Estimates for ideal, clean interfaces

crystal; functional; remark; result
orthorhombic Nb2B3 (010) with an orthorhombic Ta5B6 (111) overlayer; surrogate r2SCAN+rVV10; -; separation work 5.1 J m⁻²
hexagonal Ho (10-10) with a cubic La (110) overlayer; surrogate r2SCAN+rVV10; -; separation work 2 J m⁻²
antifluorite Be2C (111) with an orthorhombic PtSi (011) overlayer; surrogate r2SCAN+rVV10; this method failed a lab check: work of separation; separation work 1.3 J m⁻²
I4/mmm VNi3(112) on Pm-3m TmAu(111); surrogate r2SCAN+rVV10; -; separation work 3.3 J m⁻²
P63/mmc AuSn(10-10) on P4/mmm CuAu(110); surrogate r2SCAN+rVV10; -; separation work 1.8 J m⁻²
Ta(110) on OsO2(110) (rutile structure); surrogate r2SCAN+rVV10; this method has passed no lab check, and failed one on pairs that react; ideal work of separation (W_sep) 4.6 J m⁻²
orthorhombic GaO2H (100) with a tetragonal AgLaOS (001) overlayer; surrogate r2SCAN+rVV10; -; separation work 0.5 J m⁻²
orthorhombic SrNbO3 (010) with a monoclinic Ni3Sn4 (001) overlayer; surrogate r2SCAN+rVV10; -; separation work 1.7 J m⁻²
P63/mmc MnSb(10-11) on Fm-3m Cu(110); surrogate r2SCAN+rVV10; -; separation work 2.4 J m⁻²
cubic HfRu (110) with a cubic CoSi (110) overlayer; surrogate r2SCAN+rVV10; -; separation work 4.4 J m⁻²
tetragonal YB4 (100) with a B2 PrMg (110) overlayer; surrogate r2SCAN+rVV10; -; separation work 2.3 J m⁻²
cubic SrN2O6 (100) with a cubic Cu3VS4 (100) overlayer; surrogate r2SCAN+rVV10; -; separation work 0.4 J m⁻²
A15 Nb3Au (110) with a hexagonal MgB2 (10-11) overlayer; surrogate r2SCAN+rVV10; -; separation work 4.1 J m⁻²
tetragonal MnF2 (100) with a CsCl-type ThTe (110) overlayer; surrogate r2SCAN+rVV10; this method failed a lab check: work of separation; separation work 1.4 J m⁻²
zircon-structured ScPO4 (100) covered by CuPd (110); surrogate r2SCAN+rVV10; this method failed a lab check: a work of adhesion's change between two substrates; ideal work of separation (W_sep) 0.8 J m⁻²
rhombohedral KBrO3 (11-20) with a hexagonal Ta4AlC3 (0001) overlayer; surrogate r2SCAN+rVV10; this method failed a lab check: work of separation; separation work 6.6 J m⁻²
tetragonal AgAlSe2 (101) with a pyrite-type PdAs2 (100) overlayer; surrogate r2SCAN+rVV10; this method failed a lab check: work of separation; separation work 0.8 J m⁻²
monoclinic BiO2 (100) with a tetragonal HfH2 (101) overlayer; surrogate r2SCAN+rVV10; this method failed a lab check: work of separation; separation work 2.6 J m⁻²
C40-structured NbSi2 (0001) covered by K (110); surrogate r2SCAN+rVV10; this method has passed no lab check, and failed one on pairs that react; ideal work of separation (W_sep) 0.9 J m⁻²
P4/mmm CoPt(001) on Pm-3m RuAl(100); surrogate r2SCAN+rVV10; -; separation work 4.5 J m⁻²
L10 MnPt (001) with a trigonal Ti2O (01-11) overlayer; surrogate r2SCAN+rVV10; -; separation work 3.4 J m⁻²
hexagonal SrAg5 (10-10) with a cubic YZn (100) overlayer; surrogate r2SCAN+rVV10; -; separation work 2.5 J m⁻²
I4/mmm SrGa4(112) on F-43m SiC(100); surrogate r2SCAN+rVV10; this method failed a lab check: work of separation; separation work 3 J m⁻²
Fm-3m Al(111) on Pm-3m FeRh(100); surrogate r2SCAN+rVV10; -; separation work 3.8 J m⁻²